Rough figures, taken from calculations and perturbed at random.

Based on approximate HSE06, the binding energy (positive if they attract) (between neutral defects) for the Mg–Al complex (Mg_Ga–Al_Ga) in GaN (gallium(III) nitride) is estimated at 0.47 eV.
The metastable transition level above valence band (-1/-2) that approximate PBE0 assigns to the Y–Mg complex (Y_Zr–Mg_Hf) in ordered Hf0.5Zr0.5O2 (Pc, ordered alloy structure) is 1.67 eV.
The electron barrier obtained with approximate r²SCAN with HSE06 band edges for an Au2Ga contact on gallium arsenide (110) (remark: this method failed its lab check) is 1.22 eV.
According to approximate r²SCAN+rVV10, the work of separation for cubic hafnium oxide (111)/rubidium hexachlorotellurate (111) equals about 0.47 J/m².
Applied to substitutional Be on the Ga or In site at the In0.5Ga0.5As/InP(001) heterointerface (areal density 1.43 × 10¹⁴ cm⁻²), approximate r²SCAN gives the segregation energy (from the interior of In0.5Ga0.5As) as 0.04 eV.
If approximate HSE06 is used for the Ge–Cl complex (Ge_Zr–Cl_O) in monoclinic zirconium oxide (P21/c), the resulting metastable transition level below conduction band (+3/+2) is about 4.65 eV.
Approximate HSE06 binding energy (positive if they attract) (between neutral defects) for the Si–As complex (Si_Ga–As_N) in GaN (gallium(III) nitride): about -0.30 eV.
For the Se_Si impurity at film site 6 in wide sample 5 of the Si/a-Ti0.50Si0.50 interface (local coordination 4 Ti + 2 Si), the segregation energy from the bulk at the approximate r²SCAN (VASP, relaxed) level of theory is about -1.91 eV.
For the segregation energy from the bulk of the Sn impurity with 3 titanium and 6 silicon neighbours in a cavity of the amorphous Ti0.50Si0.50 overlayer contacting the Si substrate (site 2 of wide sample 7), approximate HSE06 with spin–orbit coupling yields about 0.14 eV.
Q: What is the approximate HSE06 metastable transition level above valence band (0/-1) for the Ge–F complex (Ge_Zr–F_O) in monoclinic zirconium oxide? A: about 3.63 eV.
The approximate r²SCAN+rVV10 with HSE06 band edges number for the valence offset (film less substrate) of hexagonal molybdenum disulfide (0001) on top of germanium monosulfide (100) is -0.3 eV.
For As_Si at the a-Pt0.50Si0.50/Si contact (sample 2, plane 1, site 1, neighbours: 2 Pt, 2 Si), the approximate r²SCAN (Ansatz, on VASP's structure, spin orbit: False) segregation energy from the bulk is -1.04 eV.
The transition level below conduction band (+2/0) that approximate HSE06 assigns to Be on Ga's site next to a vacancy of Sb in zinc-blende GaSb (F-43m) is about 0.6 eV.
Estimated migration barrier (in all three dimensions) for K_i migration in AlAs (aluminum arsenide) (charge state +1) (approximate HSE06): about 0.38 eV.
For O in place of As at the interface of In0.25Ga0.75As on GaAs(001) (0.78×10¹⁴ per cm²), we find the approximate r²SCAN segregation energy (from the interior of GaAs) to be -0.5 eV.
